Estimates, from a fitted model

Table. ML-estimated fundamental band gap [electronvolts].
SrLaClO2 = 5.19
Sn2Sb0.43Bi0.57S2I3 = 1.45
Ni0.8Be0.2O (Fm-3m) = 3.90
In4SiSe3 = 1.16
Mg0.7107Zn0.3193Cu2.1Si0.54Ge0.42Se4 = 1.77
K0.96Rb0.04SmS2 = 3.65
RbSiB3O7 = 7.32
cesium tetraiodozincate (Cs2ZnI4) (P2_1/m) = 4.41
Ca2SbN3 = 2.28
aluminum monoxide (AlO) = 3.61
HgCs2SnS4 = 2.77
Mo0.86Nb0.14S2 = 1.45
Zr0.9Pt0.1O2 = 3.59
KSb3S2 = 1.40
Dy3Cd0.1Hg0.4SiS7 (P63) = 2.56
TbFeS3 = 0.78